Estimates for ideal, clean interfaces

## orthorhombic BaAg2(011)/orthorhombic Cu2GeTe3(121) interface
ML-predicted r2SCAN+rVV10 results
work of separation: 1.68 J m-2

## cubic Si(110)/perovskite NdRhO3(100) interface
ML-predicted r2SCAN+rVV10 results
work of separation: 3.24 J m-2